These calculated values have been blurred a little, so none is exact.

For the (0/-) CTL below the CBM for a pair made of Na substituting for Cu and an interstitial H atom (Na_Cu–H_i) in cuprite (dicopper oxide) (remark: Na_Cu–H_i(-1) is lower with its parts further apart), the approximate HSE06 value is about 0.69 eV.
In the approximate HSE06 description of Li substituting for Al (Li_Al) in alpha-aluminium oxide (remark: the host may rearrange around Li_Al(+2); the host may rearrange around Li_Al(+1)), the (2+/+) CTL below the CBM is 7.96 eV.
The approximate HSE06 functional places the (+/0) CTL below the CBM for N on O's site next to interstitial Li in α-quartz SiO2 (P3221) at about 5.3 eV.
In the approximate HSE06 description of a pair made of Sr substituting for Hf and an interstitial Li atom (Sr_Hf–Li_i) in monoclinic hafnium dioxide (remark: the host may rearrange around Sr_Hf–Li_i(+1)), the (+/-) CTL below the CBM is 4.8 eV.
The entry for a pair made of C substituting for O and Ca substituting for Zr (C_O–Ca_Zr) in monoclinic zirconium oxide records the approximate HSE06 (-/2-) CTL below the CBM as 2.0 eV.
The approximate HSE06 data give the (+/0) CTL below the CBM for a pair made of Mg on a lattice site and an interstitial H atom (Mg_C–H_i) in cubic diamond (carbon) as 4.4 eV.
Next is a pair made of P substituting for Si and P substituting for Si (P_Si–P_Si) in zircon-type hafnium orthosilicate, where approximate HSE06 puts the (0/2-) CTL below the CBM at about 0.91 eV.
